Surrogate-model predictions

[estimated HSE06] polar orthorhombic HfO2, titanium at a hafnium site beside tellurium at an oxygen site: binding energy for Te_O(0) + Ti_Hf(0) → Te_O–Ti_Hf(0) = 1.06 eV
[ML-estimated HSE06] SiC, Cu interstitial carrying total charge +2, 3C: rate-limiting migration barrier = 1.93 eV
[surrogate HSE06] silicon, one Na atom in an interstitial position and a single Ag atom replacing Si on neighbouring sites (remark: shallow levels aren't counted): energy of the -1/-2 transition below the conduction band bottom = 0 eV
[estimated HSE06] w-AlN, Co interstitial with W occupying one Al site as its nearest neighbour: fixed-charge binding energy for W_Al(+3) + Co_i(+2) → W_Al–Co_i(+5) = -2.49 eV
[ML-HSE06] monoclinic ZrO2 (P21/c), substitutional molybdenum on the zirconium sublattice paired with a zirconium atom at an interstitial site (remark: shallow levels aren't counted): transition level above valence band (+2/+1) = 3.85 eV
[surrogate r2SCAN] WS2 (P63/mmc), interstitially diffusing P carrying total charge +1, bulk 2H: long-range migration barrier = 0.92 eV
[estimated r2SCAN] Al2O3, mobile interstitial Sr in charge state +2, corundum: activation energy for migration = 3.02 eV
[ML-estimated HSE06] α-quartz GeO2 (P3121), 1NN complex of Br on the O sublattice with the Cu-on-Ge substitution: binding energy with pair and constituents neutral = 5.89 eV
[estimated r2SCAN] YOF, Ti_int in charge state +3, rhombohedral: migration barrier = 2.03 eV
[surrogate r2SCAN] Si2N2O, Ta interstitial in charge state +3, orthorhombic: diffusion barrier = 1.28 eV